At the ML-r2SCAN+U level, Ba8FeCo7BrCl7O16 (space group P-1) shows an electron effective mass of 33 m₀.
At the ML-r²SCAN level, trigonal BaCoIO6 (space group P312) shows an electron effective mass of 2.58 m₀.
According to ML-r2SCAN+rVV10, monoclinic C5H5NO3RaZn (space group Cc) has an electron effective mass of 4.4 m₀.
According to ML-r²SCAN, orthorhombic CdAlBiTe (space group Pca21) has an electron effective mass of 0.067 m₀.
At the ML-r²SCAN level, Sr2MnS3 (space group Pnma) shows an electron effective mass of 0.75 m₀.
At the ML-r²SCAN level, triclinic PtHfTeSe6 (space group P1) shows an electron effective mass of 0.52 m₀.
According to ML-r²SCAN, monoclinic Na2CaTiO4 (space group P2/c) has an electron effective mass of 3.2 m₀.
According to ML-r2SCAN+rVV10, Hf5HN7 (space group P21/c) has an electron effective mass of 0.94 m₀.
At the ML-r2SCAN+U level, monoclinic NaMnV2(PO4)3 (space group C2/c) shows an electron effective mass of 17.9 m₀.
At the ML-r2SCAN+rVV10 level, triclinic BaRaIn2Ga2P4 (space group P-1) shows an electron effective mass of 0.39 m₀.
At the ML-r2SCAN+rVV10 level, orthorhombic ordered Ba1.5Sr0.5SnPb3F12 (space group P212121) shows an electron effective mass of 2.06 m₀.
According to ML-r²SCAN, cubic Fr2RbScF6 (space group Fm-3m) has an electron effective mass of 0.44 m₀.
At the ML-r²SCAN level, triclinic Sr5Sc2N7 (space group P-1) shows an electron effective mass of 3.0 m₀.
At the ML-r2SCAN+rVV10 level, monoclinic ordered Al0.75In0.25SbSeS2 (space group P21/m) shows an electron effective mass of 0.60 m₀.
At the ML-r²SCAN level, monoclinic FeGaWO6 (space group C2/c) shows an electron effective mass of 3.5 m₀.
According to ML-r2SCAN+U, monoclinic MgCSi(PS4)3 (space group Cc) has an electron effective mass of 5.9 m₀.
At the ML-r2SCAN+rVV10 level, MoSbS4 (space group P1) shows an electron effective mass of 0.94 m₀.
According to ML-r2SCAN+rVV10, triclinic C11H12N4O (space group P-1) has an electron effective mass of 5.8 m₀.
At the ML-r2SCAN+rVV10 level, monoclinic BeH2Br2 (space group C2/c) shows an electron effective mass of 0.65 m₀.
According to ML-r2SCAN+rVV10, hexagonal NaCuS (space group P63/mmc) has an electron effective mass of 0.177 m₀.
At the ML-r2SCAN+U level, rhombohedral TiVO3 (space group R-3) shows an electron effective mass of 5.4 m₀.
According to ML-r2SCAN+U, tetragonal NaPuCl4 (space group P4/mmm) has an electron effective mass of 12.0 m₀.
According to ML-r²SCAN, orthorhombic LaMgGaS2O2 (space group Imma) has an electron effective mass of 0.42 m₀.
According to ML-r²SCAN, YAgThTe4 (space group P31m) has an electron effective mass of 0.89 m₀.